Estimates, from a fitted model

For each compound: ML-estimated thermal conductivity [W/(m K)]; ML-estimated atomic volume Ω [Å³]; ML-estimated melting point [kelvin]
GdSeCl 1.38 26.2 1497
YbCu4P2 13.5 14.13 1322
cupric iodide (CuI2) 1.48 32.1 649
rhombohedral YbSiS3 (R-3) 1.62 22.3 1487
NiCoSb (nickel cobalt antimonide) 22.8 14.38 1231
Cr3AgCl10 (chromium silver chloride) 1.03 22.5 767
CaZn3Si2 11.3 18.38 1174
Mn3B (manganese boride) 10.1 9.98 1606